# Values estimated by a neural network (not first-principles results)

NbReO$_6$ in P2$_1$/m, No. 11, (1 0 0) slab by ML-r2SCAN+rVV10 => ionization energy 8.7 eV
Cs$_{15}$Y$_9$Er$_6$Hf$_5$S$_{40}$ in R-3m, No. 166 by ML-r2SCAN => isotropic average of the lattice thermal conductivity tensor at room temperature without isotopic disorder (phonon Boltzmann equation, r2SCAN meta-GGA) 1.5 W/m-K
amorphous silicon aluminum boron oxide (Si$_{0.77}$Al$_{0.14}$B$_{0.09}$O$_{1.885}$) by ML-r2SCAN+rVV10 (remark: a learned potential made the glass) => density 2.2 g/cc
BaTe$_3$(100) (P-42$_1$m) covered by MnS(100) (Fm-3m) by ML-r2SCAN+rVV10 with HSE06 band edges => valence band offset ΔE$_v$ (positive if lower in BaTe$_3$) 0.4 eV